## a-SnGe (atomic ratio Sn:Ge = 62:38)
ML-DFT (r2SCAN) results
remark: a learned potential made the glass
DC dielectric constant: 27.6

## melt-quenched amorphous Ta13.1Nb10.6Ba5.6Zr1.9O68.8
ML-DFT (r2SCAN) results
remark: a learned potential made the glass
DC dielectric constant: 18.7

## melt-quenched amorphous Zr30.8Ti1.7Ga1O66.5
ML-DFT (r2SCAN) results
remark: a learned potential made the glass
DC dielectric constant: 23.9

## a-AgTiGe (atomic ratio Ag:Ti:Ge = 60:22:18)
ML-DFT (r2SCAN) results
remark: a learned potential made the glass
DC dielectric constant: 19.0

## amorphous Ca21Ge2Sr77
ML-DFT (r2SCAN) results
remark: a learned potential made the glass
DC dielectric constant: 13.6

## melt-quenched amorphous La33.6Al6.4O60
ML-DFT (r2SCAN) results
remark: a learned potential made the glass
DC dielectric constant: 24.3

## melt-quenched amorphous NaTiAsSe (atomic ratio Na:Ti:As:Se = 23:12:36:29)
ML-DFT (r2SCAN) results
remark: a learned potential made the glass
DC dielectric constant: 14.8

## melt-quenched amorphous GeSbTeSe (atomic ratio Ge:Sb:Te:Se = 14:4:6:76)
ML-DFT (r2SCAN) results
remark: a learned potential made the glass
DC dielectric constant: 10.4

## melt-quenched amorphous Ge28.1Hf3.4Mg2.7O65.8
ML-DFT (r2SCAN) results
remark: a learned potential made the glass
DC dielectric constant: 7.6

## amorphous Si83Y13Cu4 oxide
ML-DFT (r2SCAN) results
remark: a learned potential made the glass
DC dielectric constant: 5.30

## amorphous Hf61Nb39 oxynitride with 14% N
ML-DFT (r2SCAN) results
remark: a learned potential made the glass
DC dielectric constant: 22.9

## melt-quenched amorphous Si17.5Ti13.5Ta2O67
ML-DFT (r2SCAN) results
remark: a learned potential made the glass
DC dielectric constant: 8.7